These calculated values have been blurred a little, so none is exact

Crystal; Space group; System; Method; Remark; (2-/1-) thermodynamic transition level above the valence band edge [eV]
monoclinic HfO2; P21/c; Si on Hf's site next to Y on Hf's site; approximate HSE06; some electrons of Si_Hf–Y_Hf(-2) may be the host's own; 4.85